Machine-learning estimates, not calculations

SiC (P63mc), vacancy-mediated As diffusion, 4H, on Si's site, paired with a vacancy of Si, charge -1
functional: ML-predicted HSE06
kinetic barrier to long-range diffusion: 4.17 eV